Output of a DFT surrogate for possibly hypothetical materials:

According to ML-r²SCAN+rVV10, Si$_{0.65}$Mg$_{0.35}$O$_{1.53}$N$_{0.08}$ glass (remark: a learned potential made the glass) has a Young's modulus of 90 GPa.

At the ML-r²SCAN+rVV10 level, Sb$_{54}$Pb$_{27}$In$_{19}$ glass (remark: a learned potential made the glass) shows a Young's modulus of 32.9 GPa.

At the ML-r²SCAN+rVV10 level, SiO$_2$-Li$_2$O-SrO glass (molar ratio 75.1:15.6:9.2) (remark: a learned potential made the glass) shows a Young's modulus of 65 GPa.

At the ML-r²SCAN+rVV10 level, TiO$_2$-HfO$_2$-BaO glass (molar ratio 38:36:26) (remark: a learned potential made the glass) shows a Young's modulus of 87 GPa.

According to ML-r²SCAN+rVV10, Zr$_{0.41}$Si$_{0.33}$Hf$_{0.26}$O$_{0.88}$N$_{0.75}$ glass (remark: a learned potential made the glass) has a Young's modulus of 146 GPa.

According to ML-r2SCAN meta-GGA, Nb$_{81}$Ni$_{10}$P$_9$ glass (remark: a learned potential made the glass; the modulus is about 15% above a fully relaxed glass's) has a Young's modulus of 131 GPa.

At the ML-r²SCAN+rVV10 level, Se$_{46}$Ga$_{45}$P$_9$ glass (remark: a learned potential made the glass) shows a Young's modulus of 50.2 GPa.

At the ML-r²SCAN+rVV10 level, GeO$_2$-Lu$_2$O$_3$ glass (molar ratio 80.2:19.8) (remark: a learned potential made the glass) shows a Young's modulus of 79 GPa.

According to ML-r²SCAN+rVV10, Y$_2$O$_3$-Al$_2$O$_3$-HfO$_2$ glass (molar ratio 58.9:28:13.1) (remark: a learned potential made the glass) has a Young's modulus of 120 GPa.

According to ML-r2SCAN meta-GGA, amorphous Ta60Co20W20 (remark: a learned potential made the glass; the modulus is about 15% above a fully relaxed glass's) has a Young's modulus of 161 GPa.

According to ML-r²SCAN+rVV10, Al$_{0.51}$La$_{0.19}$Si$_{0.18}$Hf$_{0.12}$O$_{1.14}$N$_{0.34}$ glass (remark: a learned potential made the glass) has a Young's modulus of 126 GPa.

At the ML-r²SCAN+rVV10 level, Si$_{0.94}$Zr$_{0.06}$O$_{0.63}$N$_{0.91}$ glass (remark: a learned potential made the glass) shows a Young's modulus of 179 GPa.

According to ML-r²SCAN+rVV10, HfO$_2$-ZnO-P$_2$O$_5$ glass (molar ratio 48.9:42.4:8.7) (remark: a learned potential made the glass) has a Young's modulus of 106 GPa.

According to ML-r²SCAN+rVV10, Hf$_{0.64}$Mg$_{0.14}$Zr$_{0.12}$Si$_{0.1}$O$_{1.57}$N$_{0.19}$ glass (remark: a learned potential made the glass) has a Young's modulus of 143 GPa.

At the ML-r²SCAN+rVV10 level, Bi$_2$O$_3$-SiO$_2$ glass (molar ratio 56.2:43.8) (remark: a learned potential made the glass) shows a Young's modulus of 50.9 GPa.

At the ML-r2SCAN meta-GGA level, Ni$_{56}$N$_{31}$B$_{13}$ glass (remark: a learned potential made the glass; the modulus is about 15% above a fully relaxed glass's) shows a Young's modulus of 122 GPa.

According to ML-r2SCAN meta-GGA, Co$_{74}$Hf$_{15}$Si$_{11}$ glass (remark: a learned potential made the glass; the modulus is about 15% above a fully relaxed glass's) has a Young's modulus of 156 GPa.

At the ML-r²SCAN+rVV10 level, amorphous In80Mg17Hf3 oxynitride with 50% N (remark: a learned potential made the glass) shows a Young's modulus of 108 GPa.

At the ML-r²SCAN+rVV10 level, S$_{67}$As$_{12}$Ge$_{11}$Si$_{10}$ glass (remark: a learned potential made the glass) shows a Young's modulus of 12.5 GPa.

According to ML-r²SCAN+rVV10, P$_2$O$_5$-Al$_2$O$_3$ glass (molar ratio 59:41) (remark: a learned potential made the glass) has a Young's modulus of 65 GPa.

According to ML-r²SCAN+rVV10, amorphous Hf75Fe25 oxynitride with 64% N (remark: a learned potential made the glass) has a Young's modulus of 157 GPa.

At the ML-r2SCAN meta-GGA level, Co$_{54}$B$_{37}$Ni$_9$ glass (remark: a learned potential made the glass; the modulus is about 15% above a fully relaxed glass's) shows a Young's modulus of 209 GPa.

At the ML-r²SCAN+rVV10 level, Ge$_{52}$Se$_{26}$Si$_{13}$In$_9$ glass (remark: a learned potential made the glass) shows a Young's modulus of 60 GPa.

According to ML-r2SCAN meta-GGA, Co$_{71}$B$_{17}$Si$_{12}$ glass (remark: a learned potential made the glass; the modulus is about 15% above a fully relaxed glass's) has a Young's modulus of 183 GPa.